Calculated results with some random noise added

At the approximate DFT-HSE06 level, a complex of a F-on-O substitution and an Y-on-Al substitution in α-aluminium oxide shows a (−/+) level relative to the valence band maximum of 6.98 eV.
According to approximate DFT-HSE06, a complex of a Hf vacancy and H at an interstitial site in hafnium dioxide (#29) (remark: the host may rearrange around v_Hf–H_i(+2); a lower state of v_Hf–H_i(+2) may be missing; v_Hf(0) can rearrange into a lower defect; the host may rearrange around v_Hf(0); v_Hf can rearrange into a lower defect) has a pair binding energy (V_Hf⁰ + H_i⁺ + h⁺ ⇌ (V_Hf–H_i)²⁺, positive if bound) of 1.4 eV.
According to approximate DFT-HSE06, a vacancy of O next to a vacancy of Ti in tetragonal SrTiO3 (I4/mcm) (remark: sensitive to the host's soft mode; the perfect host can distort, which the reference lacks; v_Ti can rearrange into a lower defect) has a pair binding energy (V_O²⁺ + V_Ti⁴⁻ ⇌ (V_O–V_Ti)²⁻, positive if bound) of 0.78 eV.
At the approximate DFT-HSE06 level, a complex of a Fe-on-Ga substitution and a N vacancy in wurtzite gallium(III) nitride shows a (2+/3+) level relative to the valence band maximum of -0.22 eV.
At the approximate DFT-r2SCAN level, interstitial P diffusion in orthorhombic yttrium trifluoride (#62) (charge state +5) (remark: 1 of the search's elastic bands or relaxations gave no result, which could hide a lower path) shows a migration energy along [0 1 0] of 2.77 eV.
At the approximate DFT-HSE06 level, a complex of a Sr-on-Hf substitution and a Ta-on-Hf substitution in ordered Hf0.5Zr0.5O2 (#7) (ordered alloy phase) (remark: some electrons of Sr_Hf–Ta_Hf(-5) may be the host's own; Sr_Hf–Ta_Hf(-5) may not be converged; Sr_Hf–Ta_Hf(-6) can rearrange into a lower defect; some electrons of Sr_Hf–Ta_Hf(-6) may be the host's own; Sr_Hf–Ta_Hf(-6) may not be converged) shows a (6−/5−) level relative to the valence band maximum of 5.83 eV.
According to approximate DFT-HSE06, a complex of a N-on-O substitution and a P-on-Si substitution in hafnium orthosilicate (#141) has a (2−/0) level's depth below the conduction band minimum of 0.91 eV.
At the approximate DFT-HSE06 level, interstitial F diffusion in rhombohedral lanthanum aluminum oxide (#167) (charge state -1) shows an energy barrier for three-dimensional migration of 1.24 eV.
According to approximate DFT-r2SCAN, interstitial O diffusion in orthorhombic nickel monosilicide (#62) has a migration energy along [0 1 0] of 0.18 eV.
At the approximate DFT-HSE06 level, a complex of a B-on-Ge substitution and a Ge vacancy in zinc blende Si0.5Ge0.5 (ordered alloy phase) (remark: B_Ge–v_Ge(0) can rearrange into a lower defect; B_Ge–v_Ge(-1) can rearrange into a lower defect) shows a (−/0) level relative to the valence band maximum of 0.47 eV.
At the approximate DFT-HSE06 level, a complex of a Sb substitutional and a Si substitutional in diamond-cubic germanium (#227) shows a pair binding energy (Sb_Ge⁺ + Si_Ge⁰ ⇌ (Sb_Ge–Si_Ge)⁺, positive if bound) of 0.06 eV.
At the approximate DFT-HSE06 level, a complex of a C-on-P substitution and an In vacancy in cubic indium(III) phosphide (#216) (remark: C_P–v_In(0) can rearrange into a lower defect; C_P–v_In can rearrange into a lower defect) shows a (3−/0) level relative to the valence band maximum of 1.01 eV.